Estimated by a model fitted to DFT

When Mg on C's site next to interstitial vanadium (V, which isn't a vacancy) in 4H-SiC (space group P63mc) is calculated with ML-predicted HSE06, the pairing energy (isolated defects minus complex) for (Mg_C-vanadium_i)^{3+} from Mg_C^{+} + vanadium_i^{2+} is 1.7 eV. We ran ML-predicted HSE06 on a complex of lanthanum at a hafnium site and a W_Hf substitution in polar orthorhombic HfO2 and found that its fixed-charge binding energy (q = 0) is 0.4 eV. We ran ML-HSE06 on a Se_O substitution paired with a potassium atom at an interstitial site in α-quartz SiO2 and found that its binding energy (positive if they attract) (Se_O(+1) + K_i(+1) → Se_O–K_i(+2)) is -0.81 eV. We ran ML-HSE06 on a complex of a single Mn atom replacing Ga and the As_Ga substitutional defect at nearest-neighbour separation in wurtzite GaN (space group P63mc) and found that its equilibrium binding energy at mid-gap is 1.14 eV.